# Approximate values from a learned model for possibly hypothetical materials

When hexagonal PbMn6Ge(10-11) [No. 187] is calculated with ML-RPBE, the ΔE_C (RPBE) is 1.65 eV. When tetragonal In8PtCe2(113) [No. 123] is calculated with an ML model of the study of adsorption in HSE06+D4 (starting from r2SCAN's structures), the HCOO adsorption energy (HSE06+D4) is -2.85 eV. We ran an ML model of the study of adsorption in HSE06+D4 (starting from r2SCAN's structures) on the (001) surface of Y3Pd3Zn8 [Immm] and found that its HSE06-D4 Ead of H is -0.66 eV. We ran ML-RPBE on tetragonal Ru4PrB4(110) [No. 86] and found that its ΔE_C (RPBE) is 1.76 eV. When trigonal TaTiO(01-11) [No. 156] is calculated with an ML model of the study of adsorption in HSE06+D4 (starting from r2SCAN's structures), the HSE06-D4 Ead of H is -1.18 eV. We ran ML-r2SCAN meta-GGA on orthorhombic ZnTa3N(021) [No. 63] and found that its energy of adsorption of NH3 (r²SCAN meta-GGA) is -1.33 eV. When the (131) surface of BIr5 [Cmmm] is calculated with ML-RPBE, the RPBE adsorption energy of OH is 0.24 eV. We ran ML-r2SCAN meta-GGA on hexagonal Ga3Sr2Si(0001) [No. 187] and found that its r2SCAN-calculated oxygen adsorption energy ΔE_O is -2.04 eV. When the (011) surface of Ta6I13F [C2221] is calculated with ML-RPBE, the RPBE adsorption energy of COOH is -0.18 eV. When the (120) surface of Ti8V4Sn3As [I4] is calculated with ML-RPBE, the ΔE_H (RPBE) is -1.09 eV. When tetragonal Ir6Y(201) [No. 125] is calculated with ML-RPBE, the RPBE adsorption energy of OH is -0.44 eV. We ran ML-RPBE on rhombohedral NiZr2P3(10-14) [No. 160] and found that its ΔE_C (RPBE) is 2.71 eV.